Estimates, from a fitted model

For each compound: ML-estimated bandgap [eV]; ML-estimated heat conductivity [W/m·K]; ML-estimated incompressibility [GPa]; ML-estimated mean atomic volume [Å³]; ML-estimated θ_D [kelvins]
TiLiPS₅ = 1.60 1.59 28.3 20.7 306
CaBi4NiS8 = 0.75 0.73 45.4 23.5 216
Tl3Ga3Sn7S20 = 2.19 0.87 25.7 25.4 207
Ba₂Bi₁.₁₈As₀.₈₂Se₅ = 1.10 0.469 37.8 30.3 188
InYMg₂Se₅ = 2.29 1.45 46.2 25.2 240
BeP₃ = 1.11 14.9 73 15.94 534
Mg₃As₂S₇ = 2.46 1.85 36.5 21.8 309
GdRbTe₂ = 2.32 1.38 28.1 37.5 170